crystal; space group; system; functional; remark; result
Ca6Sb2AsP; P21/c; C on As's site; ML-r²SCAN+rVV10 with HSE06 band edges; further charges may be stable; (-/0) defect level above the top of the valence band 0.8 eV
SrSnO3/Sr0.5Pb0.5TiO3 heterojunction (substrate: K0.5Ag0.5NbO3(001)); -; -; an ML model of a dielectric-dependent hybrid+SOC; this method failed a lab check; VBO (SrSnO3 relative to Sr0.5Pb0.5TiO3) -1.7 eV